tetragonal Pt$_4$Pd$_7$Zr$_6$ (I4/mmm, No. 139); ML-r2SCAN; density of states at the Fermi level: 0.422 per eV per atom
CrSe2 (P-3m1); ML-r2SCAN; net magnetic moment μ: 0.799 μ_B/atom
Hf(10$\bar{1}$1) (P6$_3$/mmc) on Sr$_3$P$_2$O$_8$(01$\bar{1}$2) (R$\bar{3}$m); ML-r2SCAN+rVV10; shortest nearest-neighbour distance across the interface: 2.17 angstrom
KTi4Al2Bi2 (P4/mmm); ML-r2SCAN; C12: 28 GPa
orthorhombic ScNbGe (Pnma, No. 62); ML-r2SCAN; worst-axis ρ$_{0λ}$: 43.7 ×10⁻¹⁶ Ω m²
SnTeS (F-43m); ML-r2SCAN; largest shear component of the piezoelectric strain tensor: 6.4 pC/N
Sr2U2Ga3Si (P321); ML-r2SCAN; elastic modulus (E): 81 GPa
CoSi$_2$(110)–Pt(111) interface; ML-r2SCAN+rVV10 (remark: this method failed a lab check); contact angle (CA): 0 degrees
CaMgO2 (Cmme); ML-r2SCAN; C11: 255 GPa
orthorhombic Li$_{32}$U$_8$Ge$_7$Pt (Imm2, No. 44); ML-r2SCAN; ρ·λ: 106 ×10⁻¹⁶ Ω m²
rhombohedral Ca$_2$PdSn(SO$_4$)$_6$ (R3, No. 146); ML-r2SCAN; m$_{dh}$*: 22.1 m_e
monoclinic TlSmGeSe$_4$ (P2$_1$, No. 4); ML-r2SCAN+rVV10 and r2SCAN; square of the largest thickness-shear coupling factor k: 0.9 %
tetragonal Nb$_6$ScCr (I4/mmm, No. 139); ML-r2SCAN; −ε$_1$/ε$_2$ at 633 nm: 0.29
orthorhombic Na$_2$LiSb (Cmcm, No. 63); ML-r2SCAN+rVV10; vibrational free energy F$_{vib}$ at T = 200 K: 4.4 meV/atom
monoclinic Ca$_2$Pd$_3$As$_2$ (C2/m, No. 12); ML-r2SCAN; interband part of Im ε(ω) at a photon energy of 5 eV: 6.05
monoclinic Au$_3$Pt$_2$Zn$_4$ (C2/m, No. 12); ML-r2SCAN; −ε$_1$/ε$_2$ at 633 nm: 1.06